Formula & Symmetry & System & Method & Ionisation energy [eV] \\
\hline
Co3O6P2Zn2 & P63mc & (21-30) slab, from the bulk band edges & ML-HSE06 hybrid DFT & 5.40 \\
NiO8V3Zn2 & Pbcm & (001) slab, from the bulk band edges & ML-HSE06 hybrid DFT & 5.21 \\
AcNiRuO6 & P312 & (0001) surface, from the bulk band edges & ML-r²SCAN+U & 3.80 \\
K3Mg2NaO8Si2 & P-4 & (100) slab, from the bulk band edges & ML-HSE06 hybrid DFT & 6.47 \\